Surrogate-model predictions

## Sc2O3 in Ia-3, Ca migration by the interstitial mechanism, bixbyite, charge +2
ML-estimated r2SCAN results
migration barrier: 1.85 eV